Output of a DFT surrogate for materials that may not exist (not first-principles results).

When Fe10Pt6C (P4/mmm, tetragonal) is calculated with ML-r²SCAN, the plasma frequency is 4.18 eV. We ran ML-r²SCAN on Ba2Sr2Pt (Cmcm) and found that its phonon-limited resistivity at 300 K is 50 μΩ cm. When AlAs0.5625Sb0.4375/InP on In0.235Ga0.765As(001) is calculated with ML-HSE06 + spin-orbit coupling (remark: this method failed a lab check), the hole barrier from the first layer into the second is 0.46 eV. When a dinickel silicide (001)/CuBSe2(101) Schottky contact is calculated with ML-r²SCAN+rVV10 with HSE06 band edges (remark: this method failed a lab check), the electron barrier is 1.74 eV.